crystal, symmetry, theory, 550 nm reflectance [%]
intermetallic Ta₂Ir, "I4/mcm, tetragonal", ML-r²SCAN, 55
barium nickel phosphide (BaNi₂P₂), "I4/mmm, tetragonal", ML-r²SCAN, 33
Hf₆Nb₉Ge₅C₁₀, "P6₃/mmc, hexagonal", ML-r²SCAN, 51
intermetallic YNi₄Sn, "F4̄3m, cubic", ML-r²SCAN, 54
Cs2Tl4Ni12P3Pd6, P3m1, ML-r²SCAN, 52
scandium aluminum indium telluride (Sc₄Al₂₁In₃Te₈), "Cmcm, orthorhombic", ML-r²SCAN, 58
Ca5La2Ni15Au3, Cmcm, ML-r²SCAN, 56
intermetallic MgRhPtGa, "F4̄3m, cubic", ML-r²SCAN, 49